Approximate values from a learned model for possibly hypothetical materials:

At the ML-DFT-r2SCAN level, NiCu2AgF8 in C2/m, No. 12 shows a logarithmic volume derivative of the magnetic moment of 0.1.
According to ML-DFT-r2SCAN, Ir2CrSe4 in C2/m, No. 12 has a maximum plasma energy ħω_p of 1.5 eV.
According to ML-r²SCAN+rVV10, SnZnTl2Cs3As5 in Cc, No. 9 (for T = 300 K) has a lattice thermal conductivity along the c axis of 0.5 W/m-K.
According to ML-DFT-r2SCAN, Rh6CaP4 in I-4, No. 82 has a universal anisotropy index (5G_V/GR + KV/KR − 6) of 0.24.
According to ML-DFT-r2SCAN, Au4Ga3Zn3Hf2Ba7 in R-3m, No. 166 has a solar absorptivity of the opaque material of 47 %.
According to ML-DFT-r2SCAN, SnPd12Sr3 in P4/mmm, No. 123 has a spin-orbit-corrected cohesive energy E_coh of 4.0 eV/atom.
At the ML-DFT-r2SCAN level, InRuNi2Sc4 in R-3m, No. 166 shows a 450 nm reflectance of 43 %.
According to ML-DFT-r2SCAN, Sr2Fe2Ga2N in C2/m has a Fermi-level spin polarization magnitude of 0 %.
At the ML-DFT-r2SCAN level, the (101) surface of SrAl2Si2 in I4/mmm shows an azimuthally averaged tensile surface stress of 0.6 N/m.
According to ML-r²SCAN with HSE06 band edges, a vacant Ti site (Va_Ti) in Ti4Cu2O9F2 in C2/m, No. 12 (in the growth environment that most promotes this defect) (remark: further charges may be stable) has a defect formation energy ΔHD,q (q = +2, EF = EV) of 4.0 eV.
According to ML-DFT-r2SCAN, Mn2As2O7 in P4/mmm (at 300 K) has a lattice component of thermal conductivity (κl) of 2.3 W/m-K.
According to ML-r²SCAN+rVV10, Ba2AuAgS4 in I-42m, No. 121 has a predicted band-gap deformation potential dE_g/d ln V of 0.8 eV.
According to ML-r²SCAN+U, a CrSnO4(151) slab in Cmcm, No. 63 has an azimuthally averaged tensile surface stress of 0.7 N/m.
According to ML-r²SCAN+rVV10, a Ga20H32CdN4O6S2(110) slab in P-1, No. 2 has an azimuthally averaged tensile surface stress of 0.2 N/m.
According to ML-r²SCAN with HSE06 band edges, an Au2Bi contact to β-Ga2O3 (-201) (remark: this method failed a lab check) has a ΦBp of 3.5 eV.
According to ML-DFT-r2SCAN, Cu6Fe3Sr4As14 in R3m, No. 160 has an average phonon wavenumber of 147 1/cm.
At the ML-r²SCAN+rVV10 shifted to the HSE06 gap level, NpYK2S4 in P2/m, No. 10 shows a predicted excess of the optical onset over the energy gap of 0.08 eV.
According to ML-DFT-r2SCAN, Ag3Ca2Ba in P4/mmm, No. 123 has an average elastic wave velocity vm of 1.8 km/s.
At the ML-r²SCAN+U level, Ni2NaCl6 in Fd-3m, No. 227 shows a stiffness matrix element C44 of 13 GPa.
At the ML-DFT-r2SCAN level, NiRhSi2 in Pmc21, No. 26 shows an ε″ (interband, 5 eV) of 12.
According to ML-r²SCAN+rVV10, HfNaLiCl6 in P-31c, No. 163 has a heat of formation with spin-orbit effects included of -2.2 eV/atom.
According to ML-DFT-r2SCAN, Ni4Ca3Sb4 in Immm, No. 71 has a heat of formation with spin-orbit effects included of -0.6 eV/atom.
At the ML-r²SCAN+rVV10 with HSE06 band edges level, substitutional La on the Ca site (La_Ca) in Cd2CaS3 in I4/mmm, No. 139 (in the growth environment that most promotes this defect) (remark: further charges may be stable) shows a defect formation energy ΔHD,q (q = +1, EF = EV) of -1.5 eV.
According to ML-r²SCAN+rVV10 and r²SCAN, SnH5C2AsO3 in R-3 has an integrated intensity of the strongest infrared absorption band of 1005 km/mol.